KInSe2 (No. 140) | ML-r2SCAN+rVV10 | shear sound velocity 1.93 km/s